# Values estimated by a neural network for possibly hypothetical materials

formula	method	remark	Φ<sub>m</sub>,eff [eV]
crystalline ScWN<sub>2</sub>/amorphous Al<sub>2</sub>O<sub>3</sub> interface	ML-r2SCAN meta-GGA	a learned potential made the glass; this method failed a lab check	4.15
BaSi/amorphous Al<sub>2</sub>O<sub>3</sub> interface	ML-r2SCAN meta-GGA	a learned potential made the glass; this method failed a lab check	3.26
Ni<sub>3</sub>Bi/amorphous ZrO<sub>2</sub> interface	ML-r2SCAN meta-GGA	a learned potential made the glass; this method failed a lab check	4.24
AgZr/amorphous SiO<sub>2</sub> interface	ML-r2SCAN meta-GGA	a learned potential made the glass; this method failed a lab check	3.83
PbSn/amorphous Al<sub>2</sub>O<sub>3</sub> interface, with 7 interfacial O atoms per nm²	ML-r2SCAN meta-GGA	a learned potential made the glass; this method failed a lab check	4.99
Pt<sub>3</sub>Bi/amorphous Al<sub>2</sub>O<sub>3</sub> interface, with 4.5 interfacial O atoms per nm²	ML-r2SCAN meta-GGA	a learned potential made the glass; this method failed a lab check	5.52
Bi<sub>3</sub>Co/amorphous HfO<sub>2</sub> interface, with 2 interfacial O atoms per nm²	ML-r2SCAN meta-GGA	a learned potential made the glass; this method failed a lab check	4.71
Tc<sub>3</sub>Mg/amorphous SiO<sub>2</sub> interface	ML-r2SCAN meta-GGA	a learned potential made the glass; this method failed a lab check	3.47